Surrogate-model predictions

- P-3m1 MgCl2(0001) on P21/c PrCuS2(001): ML-r2SCAN+rVV10 work of separation W<sub>sep</sub> 0.21 J m⁻²
- F-43m CdTe(110) on P21/m TiS3(10-1): ML-r2SCAN+rVV10 work of separation W<sub>sep</sub> 0.32 J m⁻²
- ScRh<sub>3</sub>(110) with a Cr<sub>5</sub>B<sub>3</sub>(101) overlayer: ML-r2SCAN+rVV10 work of separation W<sub>sep</sub> 5.38 J m⁻²
- CaSO<sub>4</sub>(001) with a CoB(001) overlayer: ML-r2SCAN+rVV10 (remark: this method failed a lab check: work of separation) work of separation W<sub>sep</sub> 0.55 J m⁻²
- IrSi(010) with an Y<sub>3</sub>Ge<sub>4</sub>(001) overlayer: ML-r2SCAN+rVV10 work of separation W<sub>sep</sub> 2.69 J m⁻²
- CaWO<sub>4</sub>(001) with a CaTiO<sub>3</sub>(010) overlayer: ML-r2SCAN+rVV10 work of separation W<sub>sep</sub> 1.45 J m⁻²
- SmSI(0001) with a Ba<sub>3</sub>Nb<sub>2</sub>O<sub>8</sub>(01-12) overlayer: ML-r2SCAN+rVV10 work of separation W<sub>sep</sub> 0.3 J m⁻²
- Ni(001) on a SrMoO<sub>4</sub>(001) (scheelite type) substrate: ML-r2SCAN+rVV10 (remark: this method failed a lab check: a work of adhesion's change between two substrates) work of separation W<sub>sep</sub> 1.15 J m⁻²
- Pm-3n Nb3Ge(100) on R3m Ga3PO7(11-20): ML-r2SCAN+rVV10 (remark: this method failed a lab check: work of separation) work of separation W<sub>sep</sub> 3.11 J m⁻²
- P-3m1 Pr2O2Se(01-11) on P4mm PbTiO3(100): ML-r2SCAN+rVV10 work of separation W<sub>sep</sub> 1.52 J m⁻²
- Al(100) with a LaCuO<sub>3</sub>(11-20) overlayer: ML-r2SCAN+rVV10 work of separation W<sub>sep</sub> 4.14 J m⁻²
- Al<sub>3</sub>Sc(111) on a CaO(001) (rock salt type) substrate: ML-r2SCAN+rVV10 (remark: this method failed a lab check: a work of adhesion's change between two substrates) work of separation W<sub>sep</sub> 0.75 J m⁻²